# Properties predicted by machine learning

With ML-r2SCAN, we obtain for CaNd12Ge4O27 [P-3] a F_vib including zero-point energy at 50 K of 60.0 meV per atom.
Calculations on RuO₂(101) (rutile structure) covered by Cd(0001) with ML-r²SCAN+rVV10 (remark: this method failed a lab check) yield an adhesion work (no more than twice the surface energy of the metal) of 0.93 J/m².
Calculations on LaPrH₂O₄ [P2₁] with ML-r²SCAN+U+rVV10 yield an elastic modulus c33 of 135 GPa.
Calculations on the Ba-Sr-Ga compound Ba₃SrGa₃ [P6₃/mmc] with ML-r2SCAN yield a minimum Drude plasma frequency over polarization directions of 1.56 eV.
Calculations on Hf₁₃H₂₁C₆N₃O₇ [P1̄] with ML-r²SCAN+rVV10 yield an electron effective mass for density of states calculations of 3.9 mₑ.
Calculations on the Fe-Ru-Hg compound Fe₂RuHg [P4₂/mcm] with ML-r2SCAN yield a maximum on-site magnetic moment of 3.14 Bohr magnetons.
Calculations on amorphous La72Sc14Fe14 oxynitride with 50% N with ML-r²SCAN with HSE06's shift (remark: a learned potential made the glass; this method failed a lab check) yield a refractive index at 633 nm of 2.430.
With ML-r²SCAN with HSE06 band edges, we obtain for a Cr antisite on the Mg site in Mg₃CrO₆ (magnesium chromium oxide) [R3̄] (growth conditions most conducive to defect formation) (remark: further charges may be stable) a formation energy in the +2 charge state with the Fermi level at the valence band maximum of -3.39 eV.
Calculations on CsKAg2Te2 [P-3m1] with ML-r²SCAN+rVV10 yield a ΔE to next CB of 0.49 eV.
Calculations on Ni₃Mg(OH)₆Cl₂ [Pnnm] with ML-r²SCAN+U yield a maximum on-site magnetic moment of 1.73 Bohr magnetons.
Calculations on a S vacancy in Ag₂CdSiTe₃S [Cm] with ML-HSE06 (remark: further charges may be stable) yield a trap depth Ec − Et (−1/0) of 0.19 eV.
Calculations on HfScTa₂Si₂N₃ [R3̄m] with ML-r2SCAN yield an interband part of Im ε(ω) at a photon energy of 1 eV of 35.1.